Estimated by a model fitted to DFT

β-Ga2O3, Sb_Ga-O_i complex by ML-estimated HSE06 => neutral binding energy 2.49 eV
rutile SnO2, Ta_Sn-Ni_i complex by estimated HSE06 => fixed-charge binding energy (q = +1) 0.17 eV
zinc-blende CdTe, silver in place of one cadmium atom paired with sodium replacing a cadmium atom by ML-predicted HSE06 => binding energy (positive if they attract) (Ag_Cd(0) + Na_Cd(-1) + h⁺ → Ag_Cd–Na_Cd(0)) 0.17 eV
ferroelectric orthorhombic HfO2, complex of Cd replacing a Hf atom and Na at a Hf site by surrogate HSE06 => pair binding energy for a Fermi level at the conduction band's bottom -0.84 eV
wurtzite GaN, extra Cl atom between lattice sites next to the Be interstitial by ML-HSE06 => binding energy (positive if they attract) (Be_i(+2) + Cl_i(+1) → Be_i–Cl_i(+3)) -0.51 eV
3C-SiC (F-43m), single B atom replacing C adjacent to S on the C sublattice by surrogate HSE06 => binding energy when E_F lies at the conduction band's bottom 0.95 eV
bixbyite Y2O3, extra, interstitial C atom beside Li on the Y site by ML-estimated HSE06 => binding energy of the neutral pair 5.97 eV
α-Al2O3, La_Al-P_O pair by ML-HSE06 => charge-conserving binding energy for La_Al(0) + P_O(+5) → La_Al–P_O(+5) 2.2 eV
cubic GaSb, Sn substituting for Ga directly beside the Sr-on-Ga substitution by ML-predicted HSE06 => binding energy (positive if they attract) (Sn_Ga(+1) + Sr_Ga(-1) → Sn_Ga–Sr_Ga(0)) 0.19 eV
silicon, substitutional palladium on the silicon sublattice beside boron in place of one silicon atom by ML-predicted HSE06 => binding energy for B_Si(-1) + Pd_Si(+2) → B_Si–Pd_Si(+1) 0.71 eV
monoclinic ZrO2 (P21/c), C_Zr-Co_i complex by ML-predicted HSE06 => pair binding energy for a Fermi level at the host's own trapped hole's level 0.7 eV
2H-WSe2 (P63/mmc), fluorine at a selenium site beside copper on the tungsten site by ML-predicted HSE06 => energy gain upon Cu_W(-2) + F_Se(0) → Cu_W–F_Se(-2) 1.77 eV
α-quartz SiO2 (P3221), Nb on Si's site next to interstitial Cu by ML-predicted HSE06 => binding energy for E_F pinned at mid-gap -0.1 eV
wurtzite ZnO, In on Zn's site next to Si on O's site by ML-predicted HSE06 => binding energy for In_Zn(+1) + Si_O(+2) → In_Zn–Si_O(+3) -0.69 eV
CuAu-I ordered InGaAs2 (P-4m2), nearest-neighbor pair of Zn in place of one Ga atom and a La atom occupying an In site, an ordered alloy by estimated HSE06 => fixed-charge binding energy for La_In(0) + Zn_Ga(-1) + h⁺ → La_In–Zn_Ga(0) 0.06 eV
MgO (Fm-3m), sodium substituting for magnesium beside arsenic substituting for magnesium by ML-predicted HSE06 => defect-pair binding energy for As_Mg(-1) + Na_Mg(-1) → As_Mg–Na_Mg(-2) -0.26 eV